Values estimated by a neural network for possibly hypothetical materials.

With ML-DFT (r2SCAN), we obtain for titanium diberyllide in P6_3/mmc, hexagonal a bulk modulus of 132 GPa.
With ML-DFT (r2SCAN), we obtain for Cs6Rb8Na2SO3 in R3m, rhombohedral a bulk modulus of 8.0 GPa.
With ML-DFT (r2SCAN), we obtain for TiBe11Si in I4/mcm, tetragonal a bulk modulus of 129 GPa.
Calculations on LiFe2F7 in P2_1/c, monoclinic with ML-r²SCAN+U yield a bulk modulus of 51.6 GPa.
Calculations on Hf2Ti14In4C5 in I-4 with ML-DFT (r2SCAN) yield a bulk modulus of 137 GPa.
Calculations on Ce3Pt3Bi4 in I-43d, cubic with ML-r²SCAN+rVV10 yield a bulk modulus of 90 GPa.
Calculations on Pr3PbSe2 in Immm, orthorhombic with ML-r²SCAN+rVV10 yield a bulk modulus of 66 GPa.
Calculations on YRu2GaC in Cmcm, orthorhombic with ML-DFT (PBEsol) yield a bulk modulus of 175 GPa.